Estimates for ideal, clean interfaces

surrogate r²SCAN+rVV10 run on MgSe(100) covered by Al(110) (remark: this method failed a lab check: work of separation) finished: work of separation = 0.51 J m-2
surrogate r²SCAN+rVV10 run on K(110) covered by CoPt(001) finished: work of separation = 1.55 J m-2
surrogate r²SCAN+rVV10 run on CuPN2(101) covered by SnF3(100) finished: work of separation = 0.81 J m-2
surrogate r²SCAN+rVV10 run on MgCN2(11-20) covered by Ti2O3(11-20) (remark: this method failed a lab check: work of separation) finished: work of separation = 0.89 J m-2